Surrogate-model predictions

estimated r2SCAN+rVV10 gives Pm-3m Pd3Sn(110) on I4/mmm Bi2O2Te(103) (remark: this method failed a lab check: work of separation) a work of separation of 1.7 J/m². estimated r2SCAN+rVV10 predicts that monoclinic CuAl(11-2) deposited on monoclinic ZrS3(001) (remark: this method failed a lab check: work of separation) has a work of separation of 1 J/m². estimated r2SCAN+rVV10 gives cubic NbRuSb(100) deposited on trigonal HfS2(0001) a work of separation of 1.1 J/m². estimated r2SCAN+rVV10 gives I4/mmm VNi3(001) on Fm-3m Ca(100) a work of separation of 2.4 J/m². estimated r2SCAN+rVV10 predicts that cubic LaAlO3(110) deposited on cubic ZnS(110) has a work of separation of 1.4 J/m². estimated r2SCAN+rVV10 gives tetragonal FePd(101) deposited on rhombohedral PtTe(0001) a work of separation of 1.6 J/m². estimated r2SCAN+rVV10 gives monoclinic Ga2Se3(010) deposited on cubic Li2S(110) a work of separation of 1 J/m². estimated r2SCAN+rVV10 predicts that cubic TaN(100) deposited on orthorhombic Cs2P3(001) (remark: this method failed a lab check: work of separation) has a work of separation of 0.3 J/m². estimated r2SCAN+rVV10 predicts that the SiO2(001) (α-cristobalite type)–Al(111) interface (remark: this method failed a lab check: a work of adhesion's change between two substrates) has a work of separation of 1.7 J/m². estimated r2SCAN+rVV10 gives Pm-3m NdCd(100) on Pm-3m KHgF3(110) (remark: this method failed a lab check: work of separation) a work of separation of 4.4 J/m². estimated r2SCAN+rVV10 predicts that R-3m Sb(0001) on P-6m2 MoP(10-10) has a work of separation of 0.8 J/m². estimated r2SCAN+rVV10 gives cubic Ti2C(100) deposited on spinel ZnRh2O4(100) (remark: this method failed a lab check: work of separation) a work of separation of 6.5 J/m².